Pr2Ir2Cu (C2/c) / ML-r2SCAN meta-GGA / elastic shear modulus 32.5 GPa
K2ZnS2 (Ibam) / ML-r2SCAN meta-GGA / elastic shear modulus 12.2 GPa
SrBaAg2As2 (P-3m1) / ML-r2SCAN meta-GGA / elastic shear modulus 34.8 GPa
FeRuCrAl (P4mm) / ML-r2SCAN meta-GGA / elastic shear modulus 103 GPa